Estimates, from a fitted model

Columns: ML-estimated lattice thermal conductivity [W/(m K)]; ML-estimated Debye θ [K]; ML-estimated melting point [K]
Nb0.85CoSb0.95Bi0.05: 4.09 361 1644
Ce2 Sb3 Yb1 Zn2: 1.60 204 1482
S3 Sb1 Si1: 2.00 226 861
Ag0.84InSe2Zn0.16: 0.54 177 1142
Rb7TaSb4: 0.412 121 950
AgSn2AsSeS5: 0.85 206 827
KInTe3: 0.50 136 804
La0.3Ce0.7Co2P2: 5.7 453 1672
La0.89Fe3.6V0.4Sb12.02: 1.39 299 1209
Pd0.92Ir0.08Sb2: 2.88 245 1079
Nb0.85CoBi0.85As0.15: 3.15 290 1408
Bi1 Li1 Se2: 0.89 204 1120
W0.5O0.5C: 71 471 2100
La1 Mg2 Sb2 (P-3m1, no. 164): 5.3 263 1594
Nb0.817Hf0.043IrAs: 3.72 283 1786
Mg2 Sb2 Y1: 4.50 282 1617
Ca3 Ga2 P4: 2.17 369 1555
Ga0.75In0.25Te: 1.25 174 972
La9HfSi3Sb17: 1.13 227 1607
Sr0.08Eu0.92SnP: 2.48 228 1395
Ag0.01Bi1.95Sb0.05Te2Se: 0.86 164 882
Bi1 Ge1 Se3: 1.05 185 937
GdGe2Ir2: 5.1 252 2023
Ca3GaSb3: 1.29 246 1355